Machine-learning estimates, not calculations

{"compound": "HfO2", "space_group": "Pca21", "system": "In on Hf's site next to Sc on Hf's site", "method": "estimated HSE06", "remark": "shallow levels aren't counted", "(0/2-) transition level above the valence band [eV]": 1.14}
{"compound": "monoclinic ZrO₂", "system": "Mn–Si defect pair (Mnᵢ–Si_Zr)", "method": "ML-estimated HSE06", "remark": "shallow levels aren't counted", "(3+/2+) triple donor level above the valence band [eV]": 2.06}
{"compound": "HfZrO₄", "space_group": "Pc", "system": "vacancy–S defect pair (v_Hf–S_O), atomically ordered alloy", "method": "surrogate HSE06", "remark": "shallow levels aren't counted", "(2+/0) transition level above the valence band [eV]": 2.27}
{"compound": "BN", "space_group": "F4̄3m", "system": "Y–In defect pair (Y_B–In_B)", "method": "ML-estimated HSE06", "remark": "shallow levels aren't counted", "(+/0) donor level above the valence band [eV]": 0.86}